ML estimates for materials that may not exist

ML-r²SCAN gives YScPd intermetallic (space group P-62m) a formation energy of -0.64 eV per atom.